Machine-learning estimates, not calculations

When Al on C's site next to Al on Si's site in 4H-SiC (P63mc) is calculated with surrogate HSE, the binding energy (positive if they attract) (Al_C(+2) + Al_Si(-1) → Al_C–Al_Si(+1)) is 1.54 eV.